Estimates for ideal, clean interfaces

crystal	functional	remark	work of separation [J/m²]
R-3 Ba2BiSbO6(0001) deposited on Cmcm Ta3N5(001)	estimated r2SCAN+rVV10	-	1.61
P4/mmm PdHg(110) deposited on P3121 Te(10-10)	estimated r2SCAN+rVV10	this method failed a lab check: work of separation	1.01
P6/mmm ThIr5(0001) on C2/m Nb6C5(11-1)	estimated r2SCAN+rVV10	-	4.71
RuO2(101) (rutile structure) with a V(110) overlayer	estimated r2SCAN+rVV10	this method has passed no lab check, and failed one on pairs that react	5.8
P42/mnm SnO2(110) deposited on Cmcm BaZnOS(110)	estimated r2SCAN+rVV10	-	2.1
Fmmm Cs2P3(111) deposited on P-3m1 BaMg2P2(10-11)	estimated r2SCAN+rVV10	-	0.36
Pnma NiSi(001) deposited on Pnma LaYO3(001)	estimated r2SCAN+rVV10	this method failed a lab check: work of separation	2.06
CeO2(111) (fluorite structure) with a Hf(0001) overlayer	estimated r2SCAN+rVV10	this method failed a lab check: a work of adhesion's change between two substrates	3.42